A fitted model's guesses for possibly hypothetical materials (not first-principles results):

Calculations on Ge3Sb3As2Se3S3 [P-1, No. 2] with ML-HSE06 hybrid DFT yield an estimated band gap of 0.7 eV.
Calculations on ZrRu2 on β-Ga2O3(100) with ML-r²SCAN with HSE06 band edges (remark: this method failed a lab check) yield an n-type Schottky barrier height of 0.2 eV.